Values estimated by a neural network for materials that may not exist

With ML-r2SCAN+rVV10, we obtain for Li5AgBr4 [I4/mmm] a hole mass (in the ab plane) of 0.29 m_e.

Calculations on CsPtIO6 [P312] with ML-r2SCAN yield a hole mass (in the ab plane) of 8 m_e.

With ML-r2SCAN+U, we obtain for K2Fe2S(BS3)2 [P321] a hole mass (in the ab plane) of 2.5 m_e.

Calculations on LiCdF3 [R3c] with ML-r2SCAN yield a hole mass (in the ab plane) of 4 m_e.

Calculations on NaSn3AsS5 [R3m] with ML-r2SCAN+rVV10 yield a hole mass (in the ab plane) of 1.2 m_e.

Calculations on TmMgTiClF2 [P-6] with ML-r2SCAN+rVV10 yield a hole mass (in the ab plane) of 2.4 m_e.

Calculations on Cs2RaP2O6 [R-3m] with ML-r2SCAN yield a hole mass (in the ab plane) of 2.2 m_e.

With ML-r2SCAN, we obtain for LiAgAl2S4 [I-4] a hole mass (in the ab plane) of 3.0 m_e.

With ML-r2SCAN+rVV10, we obtain for K4ICl3 [I4/mmm] a hole mass (in the ab plane) of 1.7 m_e.

With ML-r2SCAN, we obtain for Ta2Ru3Sn2 [R3m] a hole mass (in the ab plane) of 0.6 m_e.

Calculations on Ra4SnSe5 [I4] with ML-r2SCAN+rVV10 yield a hole mass (in the ab plane) of 4 m_e.

Calculations on Rb3LaNp2O9 [P-3m1] with ML-r2SCAN yield a hole mass (in the ab plane) of 23 m_e.

Calculations on CaMoO4 [I41/amd] with ML-r2SCAN yield a hole mass (in the ab plane) of 4 m_e.

With ML-r2SCAN+rVV10, we obtain for Fr2RuSe4Cl2 [I4/mmm] a hole mass (in the ab plane) of 1.6 m_e.

Calculations on RbAcCr2O8 [P-3m1] with ML-r2SCAN yield a hole mass (in the ab plane) of 4 m_e.

Calculations on FeLa2O4 [I41/amd] with ML-r2SCAN+U yield a hole mass (in the ab plane) of 5 m_e.

With ML-r2SCAN+U, we obtain for BaSrCoTeO6 [P312] a hole mass (in the ab plane) of 4 m_e.

Calculations on AcH2I [R-3m] with ML-r2SCAN+rVV10 yield a hole mass (in the ab plane) of 0.7 m_e.

With ML-r2SCAN+rVV10, we obtain for LaSrAs2 [P-62m] a hole mass (in the ab plane) of 1.2 m_e.

Calculations on Ba3Sc2TeO9 [P-3m1] with ML-r2SCAN yield a hole mass (in the ab plane) of 1.6 m_e.

With ML-r2SCAN, we obtain for Hg3TeO6 [R3] a hole mass (in the ab plane) of 2.0 m_e.

With ML-r2SCAN+U, we obtain for Li2SrMnCl6 [R3] a hole mass (in the ab plane) of 9 m_e.

Calculations on TiMnWO6 [P-31c] with ML-r2SCAN+U yield a hole mass (in the ab plane) of 5 m_e.

With ML-r2SCAN, we obtain for LaScH6O6 [R-3] a hole mass (in the ab plane) of 4 m_e.

With ML-r2SCAN+rVV10, we obtain for ZnC4S2O9F12 [I41/amd] a hole mass (in the ab plane) of 12 m_e.

With ML-r2SCAN, we obtain for Cs2Pb2Ti2O7 [P-3m1] a hole mass (in the ab plane) of 3 m_e.

Calculations on FeCa(CO3)2 [R-3] with ML-r2SCAN yield a hole mass (in the ab plane) of 17 m_e.

Calculations on Li2SrCoO4 [I-42m] with ML-r2SCAN+U yield a hole mass (in the ab plane) of 4 m_e.

With ML-r2SCAN+rVV10, we obtain for Sr3Al2Se6 [R3] a hole mass (in the ab plane) of 3.0 m_e.

Calculations on Na3Ag3As2 [R-3m] with ML-r2SCAN+rVV10 yield a hole mass (in the ab plane) of 0.3 m_e.

Calculations on YScF2Cl4 [P-6m2] with ML-r2SCAN+rVV10 yield a hole mass (in the ab plane) of 4 m_e.

With ML-r2SCAN+U, we obtain for Ga2MnF6 [P-3m1] a hole mass (in the ab plane) of 7 m_e.